Rough figures, taken from calculations and perturbed at random

approximate r2SCAN run on GaN (space group P63mc), vacancy-mediated phosphorus diffusion, wurtzite, on N's site, paired with a vacancy of N, charge +1 finished: migration barrier (in all three dimensions) = 4.59 eV
approximate r2SCAN run on Cu2O (space group Pn-3m), K migration by the interstitial mechanism, cuprite, charge +1 finished: diffusion barrier (in all three dimensions) = 0.61 eV
approximate r2SCAN run on bixbyite Y2O3, interstitially diffusing Au with charge +1 finished: migration enthalpy (in all three dimensions) = 0.68 eV
approximate HSE06 run on rock-salt MgO, F atom at an interstitial site in the -1 charge state finished: rate-limiting migration barrier (in all three dimensions) = 1.11 eV
approximate HSE06 run on LiTaO3 (space group R3c), +1 state of interstitially diffusing Co, rhombohedral, unpaired electrons: 2 finished: energy barrier for diffusion (excluding formation) (within the (0 0 1) plane) = 0.77 eV
approximate HSE06 run on SiC, Mo on interstitial sites in charge state 0, 3C finished: diffusion barrier (in all three dimensions) = 2.71 eV
approximate HSE06 run on InGaAs2, F_int carrying total charge -1, ordered zinc-blende (remark: The lowest form's or the saddle's largest moves, in the smaller cell and then in HSE06, add up to over 0.8 Å, so HSE06's value is less sure) finished: kinetic barrier to long-range diffusion (within the (0 0 1) plane) = 0.57 eV
approximate r2SCAN run on α-quartz SiO2, Sn interstitial carrying total charge +2 (remark: The lowest form's or the saddle's largest moves, in the smaller cell and then in HSE06, add up to over 0.8 Å, so HSE06's value is less sure) finished: activation energy for migration (along [0 0 1]) = 0.61 eV
approximate r2SCAN run on fluorite CaF2, interstitial In atoms in the +3 charge state (remark: r2SCAN's barrier changed by -0.52 eV from the smaller supercell to the larger, so it may not be converged in the cell's size; In r2SCAN a form with the displaced host atom further from the guest, or the host further rearranged, lies up to 0.4 eV below the lowest compact form; The lowest form's or the saddle's largest moves, in the smaller cell and then in HSE06, add up to over 0.8 Å, so HSE06's value is less sure) finished: rate-limiting migration barrier (in all three dimensions) = 2.19 eV
approximate r2SCAN run on Ga2O3 (space group C2/m), interstitial Fe atoms carrying total charge +3, β-phase, unpaired electrons: 5 finished: migration barrier (along [0 1 0]) = 0.78 eV
approximate r2SCAN run on Hf0.5Zr0.5O2 in hafnia's polar orthorhombic form, with Hf and Zr in alternate (001) planes, -1 state of the interstitial Br atom (remark: In r2SCAN a form with the displaced host atom further from the guest, or the host further rearranged, lies up to 0.6 eV below the lowest compact form) finished: migration barrier (along [1 0 0]) = 1.93 eV
approximate r2SCAN run on SnO2 (space group P42/mnm), Y hopping via vacancies, rutile, on Sn's site, paired with a vacancy of Sn, charge -5 (remark: r2SCAN's barrier changed by -0.40 eV from the smaller supercell to the larger, so it may not be converged in the cell's size; The guest and the vacancy have formal charges of one sign, so they may repel, and be kept together only by the definition) finished: kinetic barrier to long-range diffusion (in all three dimensions) = 2.65 eV
approximate r2SCAN run on Ni (space group Fm-3m), ruthenium migration by the vacancy mechanism, fcc, on Ni's site, paired with a vacancy of Ni finished: rate-limiting migration barrier (in all three dimensions) = 1.1 eV
approximate r2SCAN run on SnO (space group P4/nmm), interstitial Mn diffusion, tetragonal, charge +2, unpaired electrons: 5 finished: long-range migration barrier (within the (0 0 1) plane) = 0.78 eV
approximate r2SCAN run on W (space group Im-3m), Ge on W moving with a neighbouring V_W, bcc finished: kinetic barrier to long-range diffusion (in all three dimensions) = 2.17 eV
approximate HSE06 run on ZrO2 (space group P21/c), Zn migration by the interstitial mechanism, monoclinic, charge +2 finished: migration barrier (within the (1 0 0) plane) = 1.99 eV
approximate r2SCAN run on Pt, N in interstitial configuration, fcc finished: migration barrier (in all three dimensions) = 1.76 eV
approximate r2SCAN run on α-Al2O3, interstitial Cl atoms in the +1 charge state finished: migration energy (in all three dimensions) = 1.54 eV
approximate r2SCAN run on BeO (space group P63mc), S_O + V_O complex in the +2 charge state, wurtzite finished: diffusion barrier (within the (0 0 1) plane) = 2.29 eV
approximate r2SCAN run on GeO2 (space group P3121), Zn migration by the interstitial mechanism, α-quartz, charge +2 finished: energy barrier for diffusion (excluding formation) (along [0 0 1]) = 0.16 eV